A fitted model's guesses for real and hypothetical materials:

triclinic In$_2$SbO$_3$ (P1) by ML-r2SCAN meta-GGA -> E$_{form}$ -1.4 eV/atom
orthorhombic TiW$_2$Ge (Cmcm), (041) facet by ML-GGA-PBEsol -> surface energy σ 2.6 J/m^2